These calculated values have been blurred a little, so none is exact.

The E_seg (relative to bulk AlN) obtained with approximate r2SCAN meta-GGA for substitutional B on the Al or Ga site at the AlN/GaN(0001) heterointerface (areal density 0.71 × 10¹⁴ cm⁻²) is about -0.52 eV.
Note on B for Si in plane 4 (site 1, with 1 Ge and 3 Si as neighbours) at a contact of amorphous Ti0.50(Si,Ge)0.50 on Si0.5Ge0.5, sample 3: change in electron Schottky barrier height with approximate r2SCAN (VASP, relaxed) is about 0.61 eV.
Q: What is the approximate HSE06 hybrid DFT E(dopant in AlN) − E(dopant in GaN) for the AlN/GaN(0001) heterojunction with an interfacial H interstitial (areal density 2.85 × 10¹⁴ cm⁻²)? A: -0.09 eV.
Result for the junction between GaN and AlGaN (Al fraction 0.375), (10−10) orientation, at the in-plane lattice constant of GaN (remark: this method failed a lab check: barrier for holes), approximate HSE06 + SOC level, valence band offset (GaN relative to Al0.375Ga0.625N): 0.2 eV.
The approximate r2SCAN+rVV10 prediction for the separation work of LaPd3(100) on AlNbO4(001) (remark: this method failed a lab check: work of separation) is 1.06 J/m².
Applied to vacancy-assisted diffusion of substitutional strontium on hafnium sites in HfO2 (P21/c, monoclinic, q = -6) (remark: The guest and the vacancy have formal charges of one sign, so they may repel, and be kept together only by the definition), approximate HSE06 hybrid DFT gives the E_mig within the (1 0 0) plane as about 2.93 eV.
Note that the approximate HSE06 hybrid DFT E_seg (relative to bulk In0.5Ga0.5As) for substitutional Se on the As or P site at the In0.5Ga0.5As/InP(001) heterointerface (areal density 1.43 × 10¹⁴ cm⁻²) is about 0.1 eV.
In this work, the upper-bound migration barrier for 3D percolation for vacancy-assisted diffusion of substitutional magnesium on yttrium sites in YOF (R-3m, rhombohedral, q = -4) (remark: 1 of the search's elastic bands or relaxations gave no result, which could hide a lower path; The guest and the vacancy have formal charges of one sign, so they may repel, and be kept together only by the definition) at the approximate r2SCAN meta-GGA level is 3.36 eV.
Our approximate dielectric-dependent hybrid + SOC estimate of the conduction band offset (Sr0.5Pb0.5HfO3 relative to Sr0.5Pb0.5TiO3) for the junction between Sr0.5Pb0.5TiO3 and Sr0.5Pb0.5HfO3, (001) orientation, at the in-plane lattice constant of NdScO3 (remark: this method failed a lab check: barrier for electrons) is about 1.13 eV.
